Machine-learning estimates, not calculations

ML-predicted r2SCAN+rVV10 gives F-43m GaP(100) on I4/mmm Sr4As2O(001) a W_sep of 1.2 J/m2.
ML-predicted r2SCAN+rVV10 predicts that tetragonal LaCuOSe(100) on hexagonal LaSeF(10-10) has a W_sep of 0.64 J/m2.
ML-predicted r2SCAN+rVV10 predicts that delafossite PtCoO2(11-20) on hexagonal Nb3Se4(11-20) has a W_sep of 1.26 J/m2.
ML-predicted r2SCAN+rVV10 gives 1T-PtTe2(0001) on tetragonal TiSb2(101) a W_sep of 0.73 J/m2.
ML-predicted r2SCAN+rVV10 gives cubic Laves phase YNi2(100) on α-Al(100) a W_sep of 3.53 J/m2.
ML-predicted r2SCAN+rVV10 gives hexagonal LaCu2(10-11) on CsCl-type SmRh(110) a W_sep of 2.29 J/m2.
ML-predicted r2SCAN+rVV10 predicts that Fm-3m YH2(110) on Fm-3m K2SnCl6(110) (remark: this method failed a lab check: work of separation) has a W_sep of 1.6 J/m2.
ML-predicted r2SCAN+rVV10 gives trigonal Ti2O(01-11) on body-centered tetragonal In(001) a W_sep of 2.02 J/m2.
ML-predicted r2SCAN+rVV10 gives monoclinic Ta2O5(100) on rhombohedral Al2O3(0001) a W_sep of 1.19 J/m2.
ML-predicted r2SCAN+rVV10 predicts that hexagonal Na3Sb(0001) on hexagonal Sc2O2S(0001) has a W_sep of 0.46 J/m2.
ML-predicted r2SCAN+rVV10 gives orthorhombic Y3Ge4(001) on hexagonal GaN(0001)B (remark: this method failed a lab check: work of separation) a W_sep of 2.85 J/m2.
ML-predicted r2SCAN+rVV10 predicts that Fm-3m Rh(100) on C2/m Ni3Sn4(100) has a W_sep of 3.54 J/m2.
ML-predicted r2SCAN+rVV10 predicts that tetragonal Ta5Si3(101) on hexagonal GaN(10-10) (remark: this method failed a lab check: work of separation) has a W_sep of 2.56 J/m2.
ML-predicted r2SCAN+rVV10 gives Pt(111) on IrO2(100) (rutile structure) (remark: this method has passed no lab check, and failed one on pairs that react) a W_sep of 2.5 J/m2.
ML-predicted r2SCAN+rVV10 gives L10 MnPt(110) on trigonal TiTe2(0001) a W_sep of 1.35 J/m2.
ML-predicted r2SCAN+rVV10 gives cubic LaCd(110) on cubic LaRu2(110) a W_sep of 2.92 J/m2.
ML-predicted r2SCAN+rVV10 gives Pm-3m YbHg(100) on P4/mmm TiAlN2(001) [rock salt (100)] a W_sep of 1.72 J/m2.
ML-predicted r2SCAN+rVV10 predicts that α-Pt2Si(100) on monoclinic ZnAs2(010) (remark: this method failed a lab check: work of separation) has a W_sep of 0.98 J/m2.
ML-predicted r2SCAN+rVV10 gives cubic MgAu(110) on tetragonal CuInSe2(110) (remark: this method failed a lab check: work of separation) a W_sep of 1.05 J/m2.
ML-predicted r2SCAN+rVV10 predicts that P-31m PbSb2O6(11-20) on Pnma NdGaO3(110) has a W_sep of 2.03 J/m2.
ML-predicted r2SCAN+rVV10 gives cubic LaPb3(100) on cubic MgAu(110) a W_sep of 1.45 J/m2.
ML-predicted r2SCAN+rVV10 gives Fm-3m TiN(100) on Pm-3m YZn(100) a W_sep of 1.94 J/m2.
ML-predicted r2SCAN+rVV10 gives L12 VIr3(100) on NaCl-type ThGe(100) a W_sep of 4.1 J/m2.
ML-predicted r2SCAN+rVV10 gives orthorhombic AuSn4(010) on orthorhombic Nb5B6(010) a W_sep of 2.75 J/m2.